At the ML-r²SCAN level, NaLaP4O12 [C2/c, no. 15] shows a Poisson ratio of 0.248.